compound & space group & functional & result \\
\hline
Ba2HfNbN4 & P4mm & ML-r2SCAN meta-GGA & mean interband ε2 from 800 to 2500 nm 5 \\
orthorhombic NiRh3Zn2 & Cmmm, #65 & ML-r2SCAN meta-GGA & resistivity times mean free path along worst axis 14 ×10⁻¹⁶ Ω m² \\